Machine-learning estimates for materials that may not exist:

PtSiSb2 [P4/mmm, #123], (1 1 2) surface
functional: ML-r2SCAN+rVV10
surface energy σ: 0.5 J/m²

BaYCuO3 [Pnma, #62], (1 0 1) surface
functional: ML-r²SCAN
surface energy σ: 0.8 J/m²